* triclinic BaSe4SiY (space group No. 2): ML-r2SCAN+rVV10 electron effective mass 0.7 m_0
* orthorhombic sodium tetrafluoroberyllate (space group No. 62): ML-r2SCAN+rVV10 electron effective mass 0.6 m_0